| Formula | Method | Specific interface energy γi [J m-2] |
|---|---|---|
| ZrIr2/6H-SiC(000-1) Schottky junction | ML-r²SCAN | 1.21 |
| BaSi6 on α-Ga2O3(0001) | ML-r²SCAN | -3.13 |
| Re on β-Ga2O3(010) | ML-r²SCAN | 2.42 |
| VPt2/InGaAs2(110) Schottky junction | ML-r²SCAN | 0.81 |
| TaNi2Ga/GaSb(110) Schottky junction | ML-r²SCAN | 0.82 |
| Os/Cd2SeTe(001) Schottky junction | ML-r²SCAN | 2.01 |
| Zr3Ir/ZnS(001) Schottky junction | ML-r²SCAN | -0.66 |
| YCu5/Si(110) Schottky junction, with segregated O | ML-r²SCAN | -0.82 |
| V2C/H-terminated diamond(001) Schottky junction | ML-r²SCAN | 3.36 |
| RhTe2 on AlGaN2(000-1) | ML-r²SCAN | 1.98 |
| MgIn/BeTe(001) Schottky junction | ML-r²SCAN | -0.14 |
| Ta2B/H-terminated diamond(001) Schottky junction | ML-r²SCAN | 3.40 |